Machine-learning estimates, not calculations

Calculations on Pm-3m HoMg(100) on R-3m KDyS2(10-11) with estimated r2SCAN+rVV10 (remark: this method failed a lab check: work of separation) yield a work of separation per unit area of 0.99 J m-2.
With estimated r2SCAN+rVV10, we obtain for cubic LuNiSb(100)/tetragonal Ca4As2O(001) a work of separation per unit area of 1.77 J m-2.
Calculations on cubic Bi2Ru2O7(100)/cubic YNi2(100) with estimated r2SCAN+rVV10 yield a work of separation per unit area of 5.18 J m-2.
With estimated r2SCAN+rVV10, we obtain for R-3m Ti8C5(01-12) on P-3m1 SrMg2As2(10-11) (remark: this method failed a lab check: work of separation) a work of separation per unit area of 1.05 J m-2.
Calculations on cubic Ir(111)/tetragonal Pt2Si(100) with estimated r2SCAN+rVV10 yield a work of separation per unit area of 4.02 J m-2.
Calculations on P63/mcm Ta5N6(0001) on Pnma Ru4Si3(010) with estimated r2SCAN+rVV10 yield a work of separation per unit area of 3.16 J m-2.
With estimated r2SCAN+rVV10, we obtain for tetragonal Hf5Te4(110)/cubic Cu3VSe4(110) (remark: this method failed a lab check: work of separation) a work of separation per unit area of 1 J m-2.
Calculations on P63/mcm Zr5Al3C(10-10) on R-3c Al2O3(01-12) with estimated r2SCAN+rVV10 (remark: this method failed a lab check: work of separation) yield a work of separation per unit area of 1.47 J m-2.
With estimated r2SCAN+rVV10, we obtain for hexagonal Zn(0001)/W(100) [Pm-3n] a work of separation per unit area of 3.45 J m-2.
Calculations on cubic HfB12(111)/cubic FeNi3(111) with estimated r2SCAN+rVV10 yield a work of separation per unit area of 5.74 J m-2.
Calculations on trigonal CaIr2P2(10-10)/cubic KBr(110) with estimated r2SCAN+rVV10 yield a work of separation per unit area of 0.64 J m-2.
With estimated r2SCAN+rVV10, we obtain for orthorhombic BiNbO4(010)/cubic CaF2(110) a work of separation per unit area of 0.63 J m-2.
With estimated r2SCAN+rVV10, we obtain for P4/mbm Mo3B2(100) on I4/mmm SrGa4(101) a work of separation per unit area of 3.28 J m-2.
Calculations on trigonal Sb2Te(0001)/hexagonal Hf2S(0001) with estimated r2SCAN+rVV10 yield a work of separation per unit area of 2.05 J m-2.
With estimated r2SCAN+rVV10, we obtain for cubic Ni3Ge(111)/hexagonal PdTe(0001) a work of separation per unit area of 2.44 J m-2.
Calculations on cubic SiC2N4(110)/cubic CaF2(110) with estimated r2SCAN+rVV10 yield a work of separation per unit area of 0.4 J m-2.